Rough figures, taken from calculations and perturbed at random.

In the approximate r2SCAN meta-GGA description of largely disordered barium/amorphous alumina, with 2 interfacial O atoms per nm² (remark: a learned potential made the glass), the unrelaxed work of separation is 3.08 J/m².
Next is Tc$_{3}$Mo/amorphous silica (remark: a learned potential made the glass), where approximate r2SCAN meta-GGA puts the unrelaxed work of separation at 1.97 J/m².
Next is monolayer molybdenum disulfide on a titanium disulfide electrode, where approximate r2SCAN+rVV10 puts the unrelaxed work of separation at 0.06 J/m².
For crystalline Hf3Zr on amorphous Al2O3 with 7 O/nm² between them (remark: a learned potential made the glass), we find the approximate r2SCAN meta-GGA unrelaxed work of separation to be about 2.05 J/m².
Here the unrelaxed work of separation for Cd$_{3}$Rh/amorphous hafnium oxide (remark: a learned potential made the glass) is given by approximate r2SCAN meta-GGA as about 1.01 J/m².
Approximate r2SCAN meta-GGA | largely disordered zinc/amorphous hafnium oxide, with 4.5 interfacial O atoms per nm² (remark: a learned potential made the glass) | unrelaxed work of separation | 3.13 J/m²
